Every entry in this file is a machine-learned estimate of what the listed functional would return, not a calculated or measured result. Some random noise has been added.

Our ML-estimated r2SCAN+rVV10 estimate of the interfacial work of separation for a film of Au (111) on rock salt-structured NbC (110) with 1.2e15 Cl atoms per square centimetre at the interface (remark: this method has passed no lab check, and failed one on pairs that react) is 1.24 J/m².
With ML-estimated r2SCAN+rVV10, the work of separation (relaxed, with the impurity staying on whichever surface gives the lower energy) for Sb (0001) deposited over H at an areal density of 13.8 nm^-2 on calcium hexaboride-structured YB6 (111) (remark: this method has passed no lab check, and failed one on pairs that react) is 0.4 J/m².
For Rh (001) on delafossite-structured PdCoO2 (01-12) with S at 10.4 atoms per nm² between them (remark: not checked against measurements), the relaxed separation work (lower of the values for leaving the impurity on the film or on the substrate) expected from ML-estimated r2SCAN is 0.52 J/m².
Going by ML-estimated r2SCAN+rVV10, the relaxed work of adhesion for Fe (110) bonded to Zr-terminated aluminium diboride-structured ZrB2 (0001) with Cl at 0.44 monolayer coverage in between (remark: this method has passed no lab check, and failed one on pairs that react) should be 0.6 J/m².
What does ML-estimated r2SCAN+rVV10 give for the impurity-modified work of separation of Sr (111) deposited over 1.71 ML of P on TaN-terminated ε-Fe2N-structured Ta2N (-12-11) (remark: this method has passed no lab check, and failed one on pairs that react)? 2.4 J/m².
For a system consisting of La (111)/Hf-terminated aluminium diboride-structured HfB2 (0001) with 9.2e14 N atoms per square centimetre between film and substrate (remark: this method has passed no lab check, and failed one on pairs that react), the ML-estimated r2SCAN+rVV10 work of separation is 3.3 J/m².
Method: ML-estimated r2SCAN; property: separation energy per unit area (after relaxation, impurity kept on the side that minimizes the energy); structure: the Ta (110)/M′-fergusonite-structured YTaO4 (010) interface with 9.3 Mn atoms per square nanometre (remark: not checked against measurements); value: 1.1 J/m².
In the ML-estimated r2SCAN description of Ir (111) bonded to Ru-terminated caesium chloride-structured RuSi (111) with 2.3 Cl atoms per square nanometre in between (remark: not checked against measurements), the relaxed work of separation (cost per unit area of detaching the film, with the impurity on the more favourable face) is about 1.6 J/m².
Within the ML-estimated r2SCAN+rVV10 approximation, the relaxed adhesion energy (work per area to split the interface, minimized over which surface keeps the impurity) for Ta (110) on anti-rutile-structured Ti2N (111) with Ti at 7.8 atoms per nm² between them (remark: this method has passed no lab check, and failed one on pairs that react) takes the value 3.3 J/m².
